Task: estimate the ML-r²SCAN+rVV10 result for a neutral F vacancy (V<sub>F</sub>) in F<sub>3</sub>H<sub>2</sub>P (space group Imm2, no. 44) (fluorine chemical potential at its upper limit).
Answer: formation energy 4.7 eV

Q: What does ML-DFT-r2SCAN give for a neutral Cd vacancy (V<sub>Cd</sub>) in BeCd<sub>2</sub>Te<sub>3</sub> (space group P4<sub>2</sub>/mnm, no. 136) (cadmium chemical potential at its upper limit)?
A: The formation energy is 2.5 eV.

Q: What does ML-DFT-r2SCAN give for a neutral N vacancy (V<sub>N</sub>) in Ge<sub>2</sub>N<sub>6</sub>Sr<sub>5</sub> (space group C2/m, no. 12) (nitrogen chemical potential at its upper limit)?
A: The formation energy is 1.7 eV.

Task: estimate the ML-DFT-r2SCAN result for a neutral O vacancy in SrMo2O5 (space group R-3m) (O-rich).
Answer: formation energy 4.8 eV